Machine-learning estimates.

Calculations on Sb3O2 [Aem2, no. 39] with ML-DFT-r2SCAN yield a predicted band gap of 0.00 eV.